# Neural-network predictions for known or invented materials (not calculations)

crystal; space group; case; functional; remark; result
P-3m1 Ho2O2Se(0001) on P-3m1 ThCu2P2(10-11); -; -; ML-r2SCAN+rVV10; this method failed a lab check; work of separation 0.9 J/m²
monoclinic TlCoNbSe3; P2_1/m, No. 11; -; ML-r2SCAN+rVV10; -; shear modulus 20 GPa
melt-quenched amorphous Co80Ta9B11 (at.%); -; -; ML-r2SCAN; "a learned potential made the glass; the modulus is about 15% above a fully relaxed glass's"; Young's modulus 170 GPa
rhombohedral K4Ge(NO2)6; R-3, No. 148; (10-11)-oriented surface, from the bulk band edges; ML-HSE06; -; ionization energy 6.5 eV
trigonal NaCaCoF6; P-31c, No. 163; -; ML-r2SCAN+U; -; hole mass 39 m_e
monoclinic Ti6B2Au; C2/m, No. 12; (201)-oriented surface; ML-r2SCAN; -; work function 3.9 eV
orthorhombic Ca2CuGeSi2; Fmmm, No. 69; (010)-oriented surface; ML-PBEsol; -; surface energy 1.3 J/m2
Im-3m Nb(110) on P-3m1 Ge2As2Te5(0001); -; -; ML-r2SCAN+rVV10; this method failed a lab check; work of separation 2.2 J/m²